# Machine-learning estimates for real and hypothetical materials (not first-principles results)

S dissolved in Ti at 850 K | ML-DFT-r2SCAN | ΔG_seg (bulk → GB): -0.5 eV
S in Pt at 700 K | ML-DFT-r2SCAN | ΔG_seg (bulk → GB): -1.2 eV
Br dissolved in Ag at 400 K | ML-DFT-r2SCAN | ΔG_seg (bulk → GB): -0.6 eV
Sn in Cu at 400 K | ML-DFT-r2SCAN | ΔG_seg (bulk → GB): -0.6 eV